Estimated by a model fitted to DFT

Within ML-predicted HSE06, the Y-Cu pair (Y_{Zr}–Cu_{Zr}) in ordered Hf0.5Zr0.5O2 (#7) (ordered mixed crystal) is found to have a binding energy E_b (positive if bound) for Cu_{Zr}[2-] + Y_{Zr}[-] ⇌ (Cu_{Zr}-Y_{Zr})[3-] of -0.1 eV.

The S-N pair (S_{O}–N_{O}) in α-Al2O3 was studied in ML-predicted HSE06 (remark: shallow levels aren't counted), where its (+/2+) charge transition level above the VBM equals 1.78 eV.

The O-Be pair (O_{Si}–Be_{Si}) in 4H-SiC was studied in estimated HSE06, where its binding energy E_b (positive if bound) for Be_{Si}[2-] + O_{Si}[0] ⇌ (Be_{Si}-O_{Si})[2-] equals 0.53 eV.

The Na-Li pair (Na_{i}–Li_{Hf}) in ferroelectric orthorhombic HfO2 was studied in ML-estimated HSE06 (remark: shallow levels aren't counted), where its (0/+) charge transition level above the VBM equals 0.9 eV.

Within surrogate HSE06, the Mg-Ca pair (Mg_{Ga}–Ca_{Ga}) in monoclinic Ga2O3 is found to have a binding energy E_b (positive if bound) for Ca_{Ga}[0] + Mg_{Ga}[0] ⇌ (Ca_{Ga}-Mg_{Ga})[0] of 0.55 eV.

Within surrogate HSE06, As on Ge's site next to Zn on Ge's site in diamond-cubic Ge (Fd-3m) is found to have a binding energy E_b (positive if bound) for neutral pair from neutral constituents of 1.62 eV.

The Cr-N pair (Cr_{i}–N_{Si}) in Si was studied in ML-predicted HSE06, where its binding energy E_b (positive if bound) for N_{Si}[-] + Cr_{i}[+] ⇌ (N_{Si}-Cr_{i})[0] equals 1.89 eV.

Within surrogate HSE06, Ti on In's site next to interstitial K in bixbyite In2O3 (Ia-3) is found to have a binding energy E_b (positive if bound) for neutral pair from neutral constituents of -0.19 eV.

Within ML-HSE06, the F-C pair (F_{N}–C_{N}) in h-BN (#194) is found to have a binding energy E_b (positive if bound) for C_{N}[-] + F_{N}[2+] ⇌ (C_{N}-F_{N})[+] of 2.88 eV.

The C-Mo pair (C_{i}–Mo_{Ti}) in anatase (TiO2) was studied in ML-predicted HSE06, where its binding energy E_b (positive if bound) for Mo_{Ti}[0] + C_{i}[0] ⇌ (Mo_{Ti}-C_{i})[0] equals 0.69 eV.

Within ML-predicted HSE06, the Fe-Ca pair (Fe_{i}–Ca_{Si}) in low quartz (SiO2) is found to have a binding energy E_b (positive if bound) for Ca_{Si}[2-] + Fe_{i}[0] ⇌ (Ca_{Si}-Fe_{i})[2-] of 0.63 eV.

Within estimated HSE06, the Co-Be pair (Co_{i}–Be_{Zn}) in ZnO is found to have a binding energy E_b (positive if bound) for Be_{Zn}[0] + Co_{i}[+] ⇌ (Be_{Zn}-Co_{i})[+] of 0.37 eV.

N on O's site next to Te on O's site in monoclinic ZrO2 (P21/c) was studied in estimated HSE06, where its binding energy E_b (positive if bound) for Fermi level at the host's own trapped hole's level equals -2.85 eV.

Within ML-estimated r²SCAN, the C–vacancy pair moving on the Te sublattice in CdTe (doubly positive) is found to have a migration barrier of 1.48 eV.

Zr on Ga's site next to interstitial Li in wurtzite GaN (P63mc) was studied in ML-HSE06, where its binding energy E_b (positive if bound) for n-type limit, E_F = E_c equals -0.37 eV.

The N-Cu pair (N_{i}–Cu_{i}) in rutile GeO2 (#136) was studied in ML-predicted HSE06, where its binding energy E_b (positive if bound) for neutral pair from neutral constituents equals 2.5 eV.

Within ML-HSE06, Ge on Al's site next to interstitial Ni in wurtzite AlN (P63mc) is found to have a binding energy E_b (positive if bound) for Ge_{Al}[+] + Ni_{i}[2+] ⇌ (Ge_{Al}-Ni_{i})[3+] of -1.43 eV.

The H-Y pair (H_{i}–Y_{Ca}) in alpha-CaF2 was studied in estimated HSE06, where its binding energy E_b (positive if bound) for n-type limit, E_F = E_c equals -0.22 eV.

Within ML-estimated HSE06, the Ti-S pair (Ti_{In}–S_{O}) in ZnGaInO4 (#10) (ordered mixed crystal) (remark: shallow levels aren't counted) is found to have a (3+/5+) charge transition level above the VBM of 0.37 eV.

Within estimated HSE06, the Co-Be pair (Co_{i}–Be_{Mg}) in MgO is found to have a binding energy E_b (positive if bound) for Be_{Mg}[0] + Co_{i}[+] ⇌ (Be_{Mg}-Co_{i})[+] of 0.94 eV.

Cd on Si's site next to interstitial Cu in ZrSiO4 (I41/amd) was studied in ML-estimated HSE06, where its binding energy E_b (positive if bound) for Cd_{Si}[2-] + Cu_{i}[2+] ⇌ (Cd_{Si}-Cu_{i})[0] equals 2.19 eV.

Within ML-estimated HSE06, Na on In's site next to Re on In's site in zinc-blende InP (F-43m) is found to have a binding energy E_b (positive if bound) for neutral pair from neutral constituents of 2.39 eV.

F on O's site next to Si on O's site in rutile SnO2 (P42/mnm) was studied in ML-HSE06, where its binding energy E_b (positive if bound) for F_{O}[+] + Si_{O}[0] ⇌ (F_{O}-Si_{O})[+] equals 0.47 eV.

Diffusion of interstitial Te in Si3N4 (#176) (β-phase, net charge 0) was studied in estimated r²SCAN, where its migration barrier equals 0.21 eV.